# Predictions of a model fitted to DFT for known or invented materials (not calculations)

the Pt3La/silica interface was studied in ML-r2SCAN meta-GGA (remark: a learned potential made the glass), where its unrelaxed work of separation equals 1.22 J/m².
Within ML-r2SCAN meta-GGA, the Cr2Sn3(10-11) surface (P63/mmc, #194) is found to have a surface energy of 0.79 J/m².
ordered Mg0.25Zn0.75VPd2 (Cmcm, #63) was studied in ML-r2SCAN meta-GGA, where its shear modulus equals 60 GPa.
the AlGaSb (Al content 18.75%)/In0.875Al0.125As0.9375Sb0.0625 heterojunction, coherently strained to (001)-oriented GaSb was studied in ML-HSE06 + spin-orbit coupling (remark: this method failed a lab check), where its hole barrier from the first layer into the second equals 0.48 eV.
Li on Ta's site in Na5EuTaP4 (Cc) was studied in ML-HSE06 hybrid DFT (remark: further charges may be stable), where its transition level above valence band (0/-1) equals 0.55 eV.
non-crystalline silicon magnesium yttrium oxynitride (Mg/(Si+Mg+Y) = 0.29, Y/(Si+Mg+Y) = 0.07, N/(N+O) = 0.2) was studied in ML-r2SCAN with HSE06's shift (remark: a learned potential made the glass; this method failed a lab check), where its estimated Tauc gap equals 5.50 eV.
Cr4Fe3Mo2P3O27 (C2/m, #12) was studied in ML-PBEsol+U, where its electronic permittivity equals 5.32.
Within ML-r2SCAN meta-GGA, Lu(OLi)3 (R-3, #148) is found to have an electron effective mass of 0.58 electron masses.
Within ML-r2SCAN meta-GGA, La2SnS4 (I-42d) is found to have a formation energy of -1.89 eV per atom.
Within ML-r2SCAN+rVV10, a SrNbO3(010)/Ca5P3O12F(11-20) stack (remark: this method failed a lab check) is found to have a work of separation of 1.18 J/m².
a cubic gallium nitride (110)/gold(110) stack, coincidence cell 3 was studied in ML-r2SCAN+rVV10 (remark: this method failed a lab check), where its work of separation equals 1.60 J/m².
Within ML-r2SCAN+rVV10 with HSE06 band edges, barium nickelate (10-10) with an indium fluoride (10-14) overlayer is found to have a valence offset (film less substrate) of -2.94 eV.
the In0.375Ga0.625As0.8125Sb0.1875/InAlAs (In content 12.5%) heterojunction, coherently strained to (110)-oriented GaAs was studied in ML-HSE06 + spin-orbit coupling (remark: this method failed a lab check), where its electron barrier from the first layer into the second equals 0.33 eV.
Within ML-r2SCAN+rVV10, an argon(110)/AgScSe2(10-14) stack, coincidence cell 2 (remark: this method failed a lab check) is found to have a work of separation of 0.14 J/m².
The (001) surface of GaTeW6S7 (P2/m) was studied in ML-r2SCAN meta-GGA, where its work function equals 5.07 eV.
Within ML-r2SCAN meta-GGA, Ru at infinite dilution in manganese (Im-3m, #229) is found to have a heat of solution from its element of -0.46 eV.
Within ML-r2SCAN, quasi-harmonic to first order, Sc6Fe16P7Ge (Fm-3m) is found to have a mean linear thermal expansion at 300 K by r2SCAN of 10.6 10⁻⁶/K.
the ZnIn2Au3(001) surface (P4222, #93) was studied in ML-r2SCAN+rVV10, where its surface energy equals 0.92 J/m².
Within ML-r2SCAN+rVV10, non-crystalline Ga0.07As0.16S0.77 (remark: a learned potential made the glass) is found to have a formation energy of -0.08 eV/atom.
non-crystalline Ge0.27Si0.19Te0.4Se0.14 was studied in ML-r2SCAN+rVV10 (remark: a learned potential made the glass), where its density equals 4.65 g/cm³.
Co2AlB2 (I41/amd, #141) was studied in ML-r2SCAN meta-GGA, where its mean linear thermal expansion at 300 K equals 8.0 ppm/K.
Within ML-r2SCAN meta-GGA, IrSn2 on AlP(110) is found to have an interface energy of 1.08 J/m².
Within ML-r2SCAN+rVV10, amorphous Te59Ge29Co12 oxide (remark: a learned potential made the glass) is found to have a Young's modulus of 50.9 GPa.
Within ML-r2SCAN with HSE06 band edges, diiridium phosphide on an InAlAs2(110) substrate (remark: this method failed a lab check) is found to have an electron barrier of 0.51 eV.